Estimates, from a fitted model

Columns: ML-estimated atomic volume [Å³]; ML-estimated room-temperature thermal conductivity [W m⁻¹ K⁻¹]
H$_6$Li$_5$O$_7$Y: 9.26 2.59
Bi2W3I15O15: 26.5 0.81
B$_6$EuF$_2$O$_{24}$Si$_3$Y$_6$: 10.88 3.60
Eu$_2$MoO$_6$Os: 12.54 3.09
Cu$_2$N$_3$Pr$_3$Sn: 17.67 9.8
Br$_4$K$_2$MoO$_2$: 27.0 0.71
As$_2$Fe$_2$Ga$_2$O$_{14}$Sr$_5$: 13.29 1.92
I4/m Ta4Ru0.25Fe0.75: 16.81 15.1
Au$_2$GaSr: 22.3 20.1
IK$_2$O$_7$S$_2$: 17.84 1.31
F$_6$InKZn: 14.80 2.55
AsAu$_6$Bi: 19.08 17.6
Al$_{18}$Ge$_3$Hf$_3$Mn$_9$Si$_2$: 14.71 5.9
FOTb: 13.45 5.00
Cs3FeS4O15: 16.16 1.93
Ge$_4$Mg$_3$O$_{12}$Sr: 11.50 3.22